Learned estimates of DFT results for real and hypothetical materials (not calculations):

With ML-r²SCAN+rVV10, we obtain for GaAlSeTe [P3m1] a hole mass (in the ab plane) of 1.10 m_e.